Estimates for ideal, clean interfaces

a NbAs2 (001)/Tl (10-10) junction was studied in ML-estimated r2SCAN+rVV10, where its work of interfacial separation equals 1.44 J m-2.
a CoSn2 (110)/Fe4N (111) junction was studied in ML-estimated r2SCAN+rVV10, where its work of interfacial separation equals 3.54 J m-2.
Im-3m Fe(110) on P42/mnm IrO2(101) was studied in ML-estimated r2SCAN+rVV10, where its work of interfacial separation equals 3.97 J m-2.
Within ML-estimated r2SCAN+rVV10, a NbPd3 (112)/NdHg (110) junction is found to have a work of interfacial separation of 2.83 J m-2.
Pnma LaLuO3(100) on F-43m InP(110) was studied in ML-estimated r2SCAN+rVV10, where its work of interfacial separation equals 1.38 J m-2.
Ni (111) on PdSi (011) (MnP type) was studied in ML-estimated r2SCAN+rVV10 (remark: this method has passed no lab check, and failed one on pairs that react), where its work of separation (WoS) equals 3.63 J m-2.
Within ML-estimated r2SCAN+rVV10, Zr (0001) on Si2N2O (010) (sinoite type) (remark: this method failed its lab check) is found to have a work of separation (WoS) of 3.14 J m-2.
Within ML-estimated r2SCAN+rVV10, a Ru (10-10)/LaCu2 (10-11) junction is found to have a work of interfacial separation of 3.64 J m-2.
Within ML-estimated r2SCAN+rVV10, a CdAs2 (100)/LaSF (001) junction is found to have a work of interfacial separation of 0.6 J m-2.
Within ML-estimated r2SCAN+rVV10, a TaGe2 (0001)/KInTe2 (100) junction (remark: this method failed a lab check: work of separation) is found to have a work of interfacial separation of 1.11 J m-2.
Within ML-estimated r2SCAN+rVV10, a Fe3Al (110)/Mg2Sn (110) junction (remark: this method failed a lab check: work of separation) is found to have a work of interfacial separation of 1.89 J m-2.
Within ML-estimated r2SCAN+rVV10, a Co3O4 (110)/NdS2 (010) junction is found to have a work of interfacial separation of 1.72 J m-2.